Values estimated by a neural network for real and hypothetical materials:

- Ag3GeCl7 (Cm): ML-DFT-r2SCAN static relative permittivity 8
- gallium aluminum oxide Ga2AlO4 (C2/m): ML-DFT-r2SCAN static relative permittivity 10
- CuAlTeSe (Pm): ML-r2SCAN and r2SCAN+rVV10 static relative permittivity 9
- ZnGe(PO4)2 (P3221): ML-r2SCAN+rVV10 static relative permittivity 6.1